Estimated by a model fitted to DFT

With surrogate r2SCAN+rVV10, we obtain for tetragonal TiAl(110) on a monoclinic Ni3Sn4(001) substrate an ideal work of separation (W_sep) of 3.17 J m-2.

Calculations on cubic GeTe(110) on a cubic BaSnO3(100) substrate with surrogate r2SCAN+rVV10 yield an ideal work of separation (W_sep) of 0.86 J m-2.

With surrogate r2SCAN+rVV10, we obtain for orthorhombic IrSi(101) on a tetragonal NbP(001) substrate an ideal work of separation (W_sep) of 4.23 J m-2.

Calculations on perovskite GdGaO3(100) on a cubic Tm2O3(110) substrate with surrogate r2SCAN+rVV10 yield an ideal work of separation (W_sep) of 1.97 J m-2.

Calculations on orthorhombic Ni2Ge(100) on a hexagonal Cd(10-11) substrate with surrogate r2SCAN+rVV10 yield an ideal work of separation (W_sep) of 2.05 J m-2.

With surrogate r2SCAN+rVV10, we obtain for cubic TmAu(111) on a foordite SnNb2O6(001) substrate (remark: this method failed a lab check: work of separation) an ideal work of separation (W_sep) of 2.48 J m-2.

With surrogate r2SCAN+rVV10, we obtain for P63/mmc Tm(10-10) on P4/mbm Hf3Ge2(100) an ideal work of separation (W_sep) of 2.86 J m-2.

With surrogate r2SCAN+rVV10, we obtain for cubic YPd3(111) on a hexagonal BaAgSb(0001) substrate (remark: this method failed a lab check: work of separation) an ideal work of separation (W_sep) of 0.85 J m-2.

Calculations on fcc Al(110) on a hexagonal MnTe(10-12) substrate with surrogate r2SCAN+rVV10 (remark: this method failed a lab check: work of separation) yield an ideal work of separation (W_sep) of 0.81 J m-2.

With surrogate r2SCAN+rVV10, we obtain for tetragonal Ba2ZrO4(001) on a cubic BaF2(110) substrate an ideal work of separation (W_sep) of 0.92 J m-2.

With surrogate r2SCAN+rVV10, we obtain for hexagonal MoS2(0001) on an orthorhombic PbBr2(001) substrate an ideal work of separation (W_sep) of 0.26 J m-2.

Calculations on cubic InAs(110) on a cubic SiGe(110) substrate with surrogate r2SCAN+rVV10 yield an ideal work of separation (W_sep) of 1.43 J m-2.

With surrogate r2SCAN+rVV10, we obtain for tetragonal HgCdTe2(100) [zincblende (110)] on an orthorhombic KO(010) substrate an ideal work of separation (W_sep) of 0.31 J m-2.

Calculations on Fm-3m TaC(100) on P4/mmm FePd(001) with surrogate r2SCAN+rVV10 yield an ideal work of separation (W_sep) of 3.99 J m-2.

With surrogate r2SCAN+rVV10, we obtain for cubic ZrMo2(110) on a tetragonal BiOF(001) substrate (remark: this method failed a lab check: work of separation) an ideal work of separation (W_sep) of 1.59 J m-2.

With surrogate r2SCAN+rVV10, we obtain for F-43m GaP(100) on Pca21 CoAsS(010) an ideal work of separation (W_sep) of 1.22 J m-2.

With surrogate r2SCAN+rVV10, we obtain for hexagonal Dy(0001) on a tetragonal Mo5Si3(101) substrate an ideal work of separation (W_sep) of 3.55 J m-2.

Calculations on B2 YAg(111) on a cubic C(100) substrate with surrogate r2SCAN+rVV10 (remark: this method failed a lab check: work of separation) yield an ideal work of separation (W_sep) of 3.16 J m-2.

Calculations on hexagonal NdGa2(0001) on a tetragonal Nb5Te4(110) substrate with surrogate r2SCAN+rVV10 yield an ideal work of separation (W_sep) of 1.6 J m-2.

With surrogate r2SCAN+rVV10, we obtain for cubic BAs(110) on a tetragonal TlInTe2(100) substrate an ideal work of separation (W_sep) of 0.4 J m-2.

Calculations on cubic ZrIr3(111) on an α-SeO2(100) substrate with surrogate r2SCAN+rVV10 (remark: this method failed a lab check: work of separation) yield an ideal work of separation (W_sep) of 1.79 J m-2.

Calculations on orthorhombic Ti6Ge5(010) on an A15 Nb3Au(100) substrate with surrogate r2SCAN+rVV10 yield an ideal work of separation (W_sep) of 3.48 J m-2.

Calculations on tetragonal Mo5Si3(100) on a fcc Th(100) substrate with surrogate r2SCAN+rVV10 yield an ideal work of separation (W_sep) of 3.39 J m-2.

Calculations on anti-ThCr2Si2-type Gd2BiO2(001) on a fluorite ThO2(110) substrate with surrogate r2SCAN+rVV10 (remark: this method failed a lab check: work of separation) yield an ideal work of separation (W_sep) of 1.97 J m-2.